Surrogate-model predictions for materials that may not exist:

monoclinic Ge2As2S7 (No. 14) was studied in ML-r2SCAN+rVV10, without spin-orbit coupling, over all directions, where its effective mass of electrons equals 1.02 m_e.

Within ML-r2SCAN, without spin-orbit coupling, over all directions, Ba2TaMoO6 (Cm) is found to have an effective mass of electrons of 0.80 m_e.

Sc12ZnCdSe3S17 (P-1) was studied in ML-r2SCAN+rVV10, where its effective mass of electrons equals 0.71 m_e.

triclinic SrRuF5 (No. 2) was studied in ML-r2SCAN+U, where its effective mass of electrons equals 16.4 m_e.